Estimates, from a fitted model

Sr2TmB5Te11H4 possesses an ML-estimated volume per atom of 25 Å³/atom.

- In3Rh7Y3: ML-estimated volume per atom ~ 17.90 Å³

Assume the ML-estimated mean atomic volume of Cs2K4Zr3H12N10 is 13.21 Å³.

Keep in mind that the ML-estimated volume per atom of CsN₈ is 17.00 Å³.

Meanwhile, the ML-estimated average atomic volume of NdAlGe₂O₇ is 12.5 Å³.

In addition, the ML-estimated atomic volume of Al₂Te₂Se is 29 Å³.

Example 2.3. Nd₂Zr₂O₅Se₂ has an ML-estimated volume per atom of 18.94 Å³.

For the model, KSr₂Ge₄O₁₀F (P2₁/c) gets an ML-estimated atomic volume of 14.22 Å³.

Moreover, Na₃HoGe₂O₇ has an ML-estimated volume per atom V₀ of 14.83 Å³ per atom.

The ML-estimated average atomic volume of PbH2C6SO4 is 12.62 Å^3 at ambient temperature.

Panel (b): Co₃Mo₃C₀.₇₉N₀.₂₁, room-temperature ML-estimated volume per atom V₀ 11.96 Å³.

The ML-estimated mean atomic volume of GdTl₂ is generally given as 27.1 Å³.

For P21/c Pt4BrO8: ML-estimated atomic volume Ω ≈ 12.34 Å³/atom

PdCaF₄ -> ML-estimated average volume per atom: 13.65 Å^3

Inset: InH12C4N10F5; ML-estimated volume per atom = 9.84 Å³ per atom.

Bear in mind that Ba₁₀Cu₅Bi₁₀S₂₉ has an ML-estimated volume per atom of 25.8 Å³.